Approximate values: calculated results with some random noise added.

Using approximate r²SCAN, we find that the 3D migration barrier for V_Zr-mediated Nb_Zr diffusion in rock-salt zirconium nitride is 4.2 eV.
Approximate r2SCAN+rVV10 | Cu3Au(111)/1L-Bi2Se3 | rigid work of separation | 0.64 J m-2
Evaluating the E(+/0) - E_VBM for a gallium vacancy (V_Ga) in wurtzite gallium nitride (P63mc, no. 186) with approximate HSE gives about 0.54 eV.
Our approximate HSE estimate of the segregation energy E_seg from the GaAs interior for scandium substituted for aluminum or gallium at the interface between Al0.25Ga0.75As and the GaAs(001) substrate (1.56 x 10^14 cm^-2) is -0.05 eV.
In this work, the E_CBM - E(4+/2+) for Al on Si's site next to Si on N's site in β-Si3N4 (P63/m) (remark: Al_Si–Si_N(+4) may not be converged) at the approximate HSE level is about 5.4 eV.
Entry for S for Si in the film (site 1, with 3 Ge and 1 Si as neighbours) at a contact of amorphous Ti0.50(Si,Ge)0.50 on Si0.5Ge0.5, wide sample 1: approximate HSE06 + SOC electron injection barrier shift = -0.07 eV.
With exchange and correlation described by approximate r²SCAN, the upper bound for the barrier height of long-range 3-D migration for K_i diffusion in tetragonal tin monoxide (q = +1) is 1.58 eV.
Entry for substitutional P on Ge or Si sites at the Si0.5Ge0.5/Si(111) interface (1.95 x 10^14 cm^-2) (remark: the alloy is an ordered stand-in): approximate HSE partition energy in Si0.5Ge0.5 relative to Si = about 0.09 eV.
Our approximate r2SCAN+rVV10 with HSE06 band edges estimate of the CBM of the top layer relative to the bottom layer for monolayer HfSeS stacked on monolayer W0.75Mo0.25Se2 is -0.78 eV.
Going by approximate r²SCAN, the E_bind (isolated defects minus complex) for W_In[3+] + O_i[0] → (W_In–O_i)[3+] for W on In's site next to interstitial O in InGaZnO4 (P2/m, an ordered alloy) (remark: W_In(+3) may not be converged) should be about 0.46 eV.
For the barrier height ΦBp of Al(111)/1L-MoSi2N4 (remark: this method failed a lab check: a barrier's change between two contacts, against spectra), approximate r2SCAN+rVV10 with HSE06 band edges yields about 2.44 eV.
Result for Pnma YScO3(100) on F-43m BP(110), approximate r2SCAN+rVV10 with HSE06 band edges level, VBM of the film relative to the substrate: about -3.04 eV.
Here the E_bind (isolated defects minus complex) for neutral pair from neutral constituents for aluminum at the boron position complexed with a boron vacancy (Al_B–V_B) in hexagonal boron nitride (remark: Al_B–v_B(0) has rearranged away from the named sites; v_B can rearrange into a lower defect) is given by approximate HSE as about 3.6 eV.
